Crystal	Symmetry	System	Method	Remark	Result
1L-InSe/RuAl(110)	-	-	ML-r2SCAN+rVV10	-	unrelaxed interfacial cleavage energy 2.5 J/m2
amorphous Hf45Zr25Mg23Y7 oxide	-	-	ML-r2SCAN with HSE06's shift	a learned potential made the glass; this method failed a lab check	estimated band gap energy by the Tauc method 5.4 eV
Sc6Sn3Te3PS3	P-3m1	neutral P vacancy, P-rich	ML-r2SCAN+rVV10	-	E$_{form}$ 3.8 eV
Bi$_2$MgSnO$_6$	P2$_1$/c	-	ML-r2SCAN+rVV10, without spin-orbit coupling, averaged at 300 K, over all directions	-	avg. m$_h$* 2.2 m_e
orthorhombic CsPbBr$_3$(010)/Na$_3$OCl(100) heterojunction	-	-	ML-r2SCAN+rVV10 with HSE06 band edges	-	valence-band offset (film minus the substrate) 1.2 eV
Cr5Rh6Cu	Immm	(121) surface	ML-r²SCAN	-	O adsorption energy (r2SCAN) -1.3 eV
MgSiAs$_2$(101) on top of BeSe(100)	-	-	ML-r2SCAN+rVV10	this method failed a lab check	work per unit area to separate the interface into two free surfaces 1.0 J/m2
CaGd3La4N8	I4/mmm	neutral N vacancy, N-rich	ML-r²SCAN	-	E$_{form}$ -0.1 eV
Ba$_2$MgGa$_2$SnO$_8$	P2	-	ML-r²SCAN	-	electronic contribution to the dielectric constant 3.5
Nb3Au2 on Ga2AsP(001)	-	-	ML-r2SCAN with HSE06 band edges	this method failed a lab check	electron Schottky barrier 1.0 eV
ZnO(0001)–Nb$_3$In interface	-	-	ML-r²SCAN	-	interfacial energy σ -1.7 J/m2
(10$\bar{1}$3)-oriented Lu$_3$MgAs$_3$Te surface	P$\bar{3}$m1	-	ML-r²SCAN	-	surface energy per unit area 0.8 J/m2